Rough figures, taken from calculations and perturbed at random.

The approximate r²SCAN value of the diffusion activation energy Q for Pd migration by the vacancy mechanism in Ir (Fm-3m, fcc, on Ir's site, paired with a vacancy of Ir) is 3.78 eV.
With approximate HSE06 + spin-orbit coupling, the energy of segregation from the bulk for P_Si at the a-Ti<sub>0.50</sub>(Si,Ge)0.50/Si<sub>0.5</sub>Ge<sub>0.5</sub> contact (sample 6, plane 3, site 1, neighbours: 2 Ge, 2 Si) is about -1.03 eV.
Next is 1L-WSe<sub>2</sub>/1L-GeH (remark: this method failed a lab check: barrier for holes), where approximate r²SCAN+rVV10 with HSE06 band edges puts the valence-band edge of GeH above that of WSe<sub>2</sub> at 0.05 eV.
Question: For Na-doped Ni at 700 K, what is the E<sub>seg</sub> at the most stable site in approximate r²SCAN? Answer: -0.94 eV.
The approximate HSE06 functional places the E<sub>b</sub> (positive if bound) for neutral pair from neutral constituents for an oxygen divacancy (VO–VO) in wurtzite zinc monoxide (P6<sub>3</sub>mc) at about 0.22 eV.
According to approximate HSE06, the metastable double acceptor level (−2/−1) below E<sub>c</sub> for the Zr–vacancy complex (ZrY–VY) in cubic yttrium sesquioxide equals about 4.49 eV.
For the energy on the substitutional site in the first atomic layer of Si relative to the main interface site for Se in place of Ge or Si at the interface of Si0.75Ge0.25 on Si(001) (1.69×10¹⁴ per cm²) (remark: the alloy is an ordered stand-in), the approximate r²SCAN value is 0.08 eV.
Property: acceptor level (−1/0) below E<sub>c</sub>; system: Al on Si's site next to B on Si's site in diamond cubic Si (Fd-3m) (remark: Al_Si–B_Si(0) may not be converged); approximate HSE06 value: about 1.0 eV.
For the impurity energy at the interface relative to the Si interior for the Si<sub>0.75</sub>Ge<sub>0.25</sub>/Si(001) heterostructure with an interfacial Ge or Si atom replaced by Al (0.84×10¹⁴ per cm²) (remark: the alloy is an ordered stand-in), the approximate r²SCAN value is about -0.13 eV.
System: the La–Ta complex (LaHf–TaHf) in hafnium(IV) oxide (Pca2<sub>1</sub>) (remark: some electrons of La_Hf–Ta_Hf(-4) may be the host's own; La_Hf–Ta_Hf(-4) may not be converged); functional: approximate PBE0; transition level (−4/−3) above E<sub>v</sub>: about 5.37 eV.
The approximate r²SCAN (VASP, unrelaxed, k points: 4) change in electron Schottky barrier height for phosphorus replacing silicon at site 3 (surrounded by 2 Ni and 2 Si) in atomic plane 1 of sample 2 of an amorphous Ni<sub>0.50</sub>Si<sub>0.50</sub> contact on silicon is -0.2 eV.
With exchange and correlation described by approximate HSE06, the donor level (0/+1) below E<sub>c</sub> for the Al–Si complex (AlZr–SiHf) in hafnium zirconate (Pc, an ordered alloy) (remark: the host may rearrange around Al_Zr–Si_Hf(+1)) is 5.00 eV.
For a Si vacancy defect (VSi) in zinc-blende SiGe (an ordered alloy), approximate r²SCAN gives the double acceptor level (−2/−1) above E<sub>v</sub> as about 0.7 eV.
When MnNi on amorphous Al2O3 (remark: a learned potential made the glass) is treated with approximate r²SCAN, the work per unit area to separate the interface without relaxation is about 1.35 J/m².
Entry for the F–Si complex (FO–SiY) in bixbyite yttrium sesquioxide: approximate r²SCAN metastable double donor level (+1/+2) above E<sub>v</sub> = about 4.2 eV.
In the case of Ga substituting for Ge in an amorphous Ti<sub>0.62</sub>(Si,Ge)0.38 contact film on Si<sub>0.5</sub>Ge<sub>0.5</sub> (sample 4, site 6, 7 Ti and 2 Si neighbors), the energy of segregation from the bulk from approximate HSE06 + spin-orbit coupling is about -0.5 eV.
The predicted energy of segregation from the bulk for silicon contacted by amorphous Co<sub>0.50</sub>Si<sub>0.50</sub> (sample 1) with As in place of Si at site 1 of plane 4 (4 neighboring Si atoms), using approximate HSE06 (VASP, unrelaxed, k points: 2), is about -0.71 eV.
